Output of a DFT surrogate for materials that may not exist.

Calculations on the Be2TiC2 (10-13) surface (P-3m1, #164) with ML-r2SCAN yield a surface energy per unit area of 1.91 J/m2.
Calculations on the CuAu-type BiNa (111) surface with ML-r2SCAN yield a surface energy per unit area of 0.33 J/m2.